{"formula": "cubic NaF(100) on tetragonal Sr3Ti2O7(001)", "xc": "ML-r²SCAN+rVV10", "remark": "this method failed a lab check", "work of separation [J/m2]": 0.5}